# Predictions of a model fitted to DFT (not first-principles results)

| Formula | Space group | Method | Predicted energy band gap [eV] |
|---|---|---|---|
| CoCaN2O7 | P1, triclinic | ML-r²SCAN+U | 3.14 |
| Gd5ZrScIn6Ga3 | P21/c | ML-DFT (r2SCAN) | 0.00 |